Estimated by a model fitted to DFT

compound & method & remark & result \\
\hline
TiAl (101) deposited on MgF$_2$ (100) & ML-predicted r2SCAN+rVV10 & this method failed a lab check: a work of adhesion's change between two substrates & ideal work of separation (W$_{sep}$) 0.5 J m⁻² \\
Tm (10$\bar{1}$0) [P6$_3$/mmc]/ThSe (100) [Fm$\bar{3}$m] & ML-predicted r2SCAN+rVV10 & - & separation work 1.6 J m⁻² \\
Ca$_2$PI (10$\bar{1}$4) [R$\bar{3}$m]/HfPdSn (100) [F$\bar{4}$3m] & ML-predicted r2SCAN+rVV10 & - & separation work 1.69 J m⁻² \\
Pd$_3$S (001) [Cmcm]/NbB$_2$ (10$\bar{1}$1) [P6/mmm] & ML-predicted r2SCAN+rVV10 & - & separation work 2.96 J m⁻² \\
Cu$_3$Au (110) [Pm$\bar{3}$m]/FePt (100) [P4/mmm] & ML-predicted r2SCAN+rVV10 & - & separation work 4.26 J m⁻² \\
VRh$_3$ (100) [Pm$\bar{3}$m]/HfS$_2$ (0001) [P$\bar{3}$m1] & ML-predicted r2SCAN+rVV10 & this method failed a lab check: work of separation & separation work 1.66 J m⁻² \\
Al (100) [Fm$\bar{3}$m]/MgCl$_2$ (0001) [P$\bar{3}$m1] & ML-predicted r2SCAN+rVV10 & this method failed a lab check: work of separation & separation work 0.2 J m⁻² \\
K(110) on Mo2C(110) (ζ-Fe2N structure) & ML-predicted r2SCAN+rVV10 & this method has passed no lab check, and failed one on pairs that react & ideal work of separation (W$_{sep}$) 1.06 J m⁻² \\
TiAl (101) [P4/mmm]/SmRh (110) [Pm$\bar{3}$m] & ML-predicted r2SCAN+rVV10 & - & separation work 3.04 J m⁻² \\
CuI (10$\bar{1}$0) [P6$_3$mc]/SrIn$_2$P$_2$ (0001) [P6$_3$/mmc] & ML-predicted r2SCAN+rVV10 & - & separation work 0.81 J m⁻² \\
As$_2$S$_3$ (010) [P2$_1$/c]/MnO$_2$ (100) [P4$_2$/mnm] & ML-predicted r2SCAN+rVV10 & - & separation work 0.54 J m⁻² \\
Ni$_3$Si (111) [Pm$\bar{3}$m]/Li$_3$P (10$\bar{1}$0) [P6$_3$/mmc] & ML-predicted r2SCAN+rVV10 & this method failed a lab check: work of separation & separation work 1.45 J m⁻² \\
NbO (100) [Pm$\bar{3}$m]/Pt$_2$Si (100) [I4/mmm] & ML-predicted r2SCAN+rVV10 & - & separation work 3.67 J m⁻² \\
In (101) deposited on KCl (110) & ML-predicted r2SCAN+rVV10 & this method failed a lab check: a work of adhesion's change between two substrates & ideal work of separation (W$_{sep}$) 0.34 J m⁻² \\
P4/mmm FeNi(001) on Pnma PtSi(101) & ML-predicted r2SCAN+rVV10 & - & separation work 3.58 J m⁻² \\
MgBe$_2$N$_2$ (0001) [P$\bar{3}$m1]/Mg$_2$Si (111) [Fm$\bar{3}$m] & ML-predicted r2SCAN+rVV10 & - & separation work 0.55 J m⁻² \\